Surrogate-model predictions

Pm-3m HoHg(110)/I4/mmm TaNi2(112) stack by surrogate r2SCAN+rVV10 → work of separation per unit area 3.13 J/m2
P63/mmc Ta2GaC(0001) on F-43m BP(111)B by surrogate r2SCAN+rVV10 (remark: this method failed a lab check: work of separation) → work of separation per unit area 3.83 J/m2
Fe(110)–BaO(110) interface by surrogate r2SCAN+rVV10 (remark: this method failed a lab check: a work of adhesion's change between two substrates) → interface separation energy 1.27 J/m2
Im-3m K(100) on Fd-3m PrPt2(100) by surrogate r2SCAN+rVV10 → work of separation per unit area 1.32 J/m2
Fm-3m LiBr(100)/F-43m CdSe(100) stack by surrogate r2SCAN+rVV10 → work of separation per unit area 0.25 J/m2
Hf(0001)–CoSi(110) interface by surrogate r2SCAN+rVV10 (remark: this method has passed no lab check, and failed one on pairs that react) → interface separation energy 3.91 J/m2
P42/mnm GeO2(100)/I4/mcm SrS2(112) stack by surrogate r2SCAN+rVV10 → work of separation per unit area 0.82 J/m2
P-31m Ta2N(0001)/P6322 Ni3N(0001) stack by surrogate r2SCAN+rVV10 → work of separation per unit area 6.15 J/m2